None of the values below was calculated or measured; each is a machine-learned estimate of what the named method would yield. Some random noise has been added.

For Rh(001) deposited over N at an areal density of 6.5 nm^-2 on corundum-type Ga2O3(11-20) (remark: not checked against measurements), the ML-r2SCAN impurity-modified work of separation is 0.4 J/m².
When CrB-type NbB(111) covered first with H at 8.7 atoms per nm² and then with Mo(110) (remark: not checked against measurements) is treated with ML-r2SCAN, the work of separation (relaxed separated slabs minus the joined interface, per unit area, with the impurity on its preferred side) is 3.2 J/m².
Note on an interface holding 5.1e14 atoms/cm² of Ti between K(110) and TiAl-ended Ti3AlC(001) (antiperovskite structure) (remark: not checked against measurements): work of separation after relaxation with ML-r2SCAN is about 0.37 J/m2.
The ML-r2SCAN functional places the interfacial work of separation for Mo(110) deposited over H impurities at 8.8e14 cm⁻² on TaN-ended ε-Fe2N-type Ta2N(11-21) (remark: not checked against measurements) at 2.9 J/m².
Question: For Pt(111) in contact with corundum-type In2O3(11-20) across an interface containing a sheet density of 9.8e14 H atoms per cm² (remark: this method failed a lab check: a work of adhesion's change between two substrates), what is the relaxed separation work (lower of the values for leaving the impurity on the film or on the substrate) in ML-r2SCAN+rVV10? Answer: 1.1 J/m².
Here the work of separation (relaxed separated slabs minus the joined interface, per unit area, with the impurity on its preferred side) for an overlayer of Ag(111) on MnP-type NiGe(111) with 4.9e14 H atoms per square centimetre at the buried interface (remark: this method has passed no lab check, and failed one on pairs that react) is given by ML-r2SCAN+rVV10 as 1.6 J/m².
The relaxed separation work (lower of the values for leaving the impurity on the film or on the substrate) obtained with ML-r2SCAN for Al3Sc(111) in contact with HfC(001) (rock salt structure) across an interface containing 9.3e14 Cl atoms per square centimetre (remark: not checked against measurements) is 0.5 J/m².
ML-r2SCAN+rVV10 work of adhesion (energy per area to part the interface into relaxed surfaces, leaving the impurity where the energy is lower) for Mo(110)/W2C(111) (ζ-Fe2N structure) with 8.2 atoms of S per square nanometre between film and substrate (remark: this method has passed no lab check, and failed one on pairs that react): 1.9 J/m².
For a system consisting of Ru(0001) on ZrC(110) (rock salt structure) with 4.0e14 H atoms per square centimetre trapped beneath the film (remark: this method has passed no lab check, and failed one on pairs that react), the ML-r2SCAN+rVV10 interfacial work of separation (both surfaces relaxed, impurity retained by the one that binds it more strongly) is 4.1 J/m2.
For a film of Ag(111) on HfO2(001) (baddeleyite structure) with H at 0.60 monolayer coverage at the interface (remark: not checked against measurements), we find the ML-r2SCAN interfacial work of separation (both surfaces relaxed, impurity retained by the one that binds it more strongly) to be about 0.5 J/m2.
The relaxed work of adhesion for the W(110)/SiO2(0001) (quartz structure) interface after the addition of 0.18 ML of Cr (remark: not checked against measurements), according to ML-r2SCAN, is about 0.1 J/m2.
For the work of separation after relaxation of Ru(0001) on LiAlO2(100) (γ-LiAlO2 structure) with a sheet density of 2.1e14 Cl atoms per cm² between them (remark: this method failed a lab check: a work of adhesion's change between two substrates), ML-r2SCAN+rVV10 yields 0.36 J/m2.
